Calculated results with some random noise added

Task: estimate the approximate HSE06 hybrid DFT result for C on O's site next to interstitial Cu in α-Al2O3 [R-3c] (remark: a level of C_O–Cu_i may be missing).
Answer: transition level above valence band (0/-1) 4.61 eV

Q: What does approximate HSE06 hybrid DFT give for the (Mg_Si–Va_Si) defect complex in 4H-silicon carbide [P6_3mc] (remark: Mg_Si–v_Si(-1) can rearrange into a lower defect; the host may rearrange around Mg_Si–v_Si(-1); Mg_Si–v_Si can rearrange into a lower defect; v_Si can rearrange into a lower defect)?
A: The binding energy (positive if they attract) (Mg_Si(-1) + v_Si(0) → Mg_Si–v_Si(-1)) is 0.11 eV.

Task: estimate the approximate HSE06 hybrid DFT result for the (La_Zr–W_Hf) defect complex in HZO (HfZrO4) [Pc] (alloy in an ordered configuration) (remark: La_Zr–W_Hf(-7) may not be converged; some electrons of La_Zr–W_Hf(-7) may be the host's own; the host may rearrange around La_Zr–W_Hf(-7); some electrons of W_Hf(-6) may be the host's own; W_Hf(-6) may not be converged; the host may rearrange around W_Hf(-6)).
Answer: binding energy (positive if they attract) (La_Zr(-1) + W_Hf(-6) → La_Zr–W_Hf(-7)) -0.05 eV

Task: estimate the approximate HSE06 hybrid DFT result for As on Si's site next to B on Si's site in diamond cubic Si [Fd-3m].
Answer: binding energy (positive if they attract) (As_Si(+1) + B_Si(-1) → As_Si–B_Si(0)) 0.66 eV

Task: estimate the approximate HSE06 hybrid DFT result for the (Li_Zn–Va_In) defect complex in IGZO (InGaZnO4) [P2/m] (alloy in an ordered configuration) (remark: Li_Zn–v_In(-4) may not be converged; Li_Zn–v_In can rearrange into a lower defect).
Answer: binding energy (positive if they attract) (Li_Zn(-1) + v_In(-3) → Li_Zn–v_In(-4)) -0.74 eV

Task: estimate the approximate HSE06 hybrid DFT result for the (Cl_O–Si_Zr) defect complex in monoclinic zirconia [P2_1/c] (remark: some electrons of Si_Zr(-2) may be the host's own).
Answer: binding energy (positive if they attract) (Cl_O(+1) + Si_Zr(-2) → Cl_O–Si_Zr(-1)) 1.64 eV

Q: What does approximate HSE06 hybrid DFT give for C on O's site next to a vacancy of O in monoclinic HfO2 [P21/c]?
A: The transition level below conduction band (+4/0) is 3.02 eV.

Q: What does approximate r2SCAN meta-GGA give for carbon hopping between interstitial positions in gallium antimonide (GaSb) [F-43m] (zinc-blende, net charge 0)?
A: The migration barrier (in all three dimensions) is 0.35 eV.

Task: estimate the approximate HSE06 hybrid DFT result for the (Be_B–Si_B) defect complex in h-boron nitride [P6_3/mmc].
Answer: binding energy (positive if they attract) (between neutral defects) 3.88 eV

Task: estimate the approximate HSE06 hybrid DFT result for the (Se_As–Se_As) defect complex in zinc-blende gallium arsenide.
Answer: binding energy (positive if they attract) (Fermi level at mid-gap) -0.39 eV

Task: estimate the approximate HSE06 hybrid DFT result for the (Be_Al–Hf_Al) defect complex in wurtzite aluminum nitride [P6_3mc] (remark: at or just beyond a band edge in HSE06).
Answer: transition level above valence band (-1/-2) 6.06 eV

Q: What does approximate HSE06 hybrid DFT give for the (Ge_Si–Mg_Si) defect complex in β-silicon nitride (remark: Ge_Si–Mg_Si(-2) is lower with its parts further apart)?
A: The binding energy (positive if they attract) (Fermi level at mid-gap) is -0.09 eV.

Task: estimate the approximate HSE06 hybrid DFT result for the (Va_Mg–H_i) defect complex in periclase (magnesium oxide).
Answer: binding energy (positive if they attract) (v_Mg(0) + H_i(+1) → v_Mg–H_i(+1)) 1.55 eV

Q: What does approximate HSE06 hybrid DFT give for bromine hopping between interstitial positions in YAG (Y3Al5O12) [Ia-3d] (garnet, singly negative) (remark: In r2SCAN a form with the displaced host atom further from the guest, or the host further rearranged, lies up to 0.9 eV below the lowest compact form)?
A: The migration barrier (in all three dimensions) is 0.55 eV.

Q: What does approximate HSE06 hybrid DFT give for the (Mg_Ga–Sc_Ga) defect complex in hexagonal gallium nitride?
A: The transition level above valence band (0/-1) is 0.15 eV.

Task: estimate the approximate HSE06 hybrid DFT result for As on C's site next to O on C's site in C [Fd-3m] (remark: As_C–O_C(0) has rearranged away from the named sites).
Answer: binding energy (positive if they attract) (Fermi level at mid-gap) 2.38 eV